Surrogate-model predictions

{"compound": "Zr5Ge3(10-10) [P6_3/mcm] deposited on Ir2P(100) [Fm-3m]", "method": "ML-r2SCAN+rVV10", "work of separation [J/m²]": 5.49}
{"compound": "Im-3m Li(111) on Pm-3m Ti3AlC(100)", "method": "ML-r2SCAN+rVV10", "work of separation [J/m²]": 1.73}
{"compound": "I4/mcm Cr5B3(112) on P-6m2 GaSe(0001)", "method": "ML-r2SCAN+rVV10", "remark": "this method failed a lab check: work of separation", "work of separation [J/m²]": 1.53}
{"compound": "CoB(001) [Pnma] deposited on CuInSe2(103) [I-42d]", "method": "ML-r2SCAN+rVV10", "remark": "this method failed a lab check: work of separation", "work of separation [J/m²]": 2.08}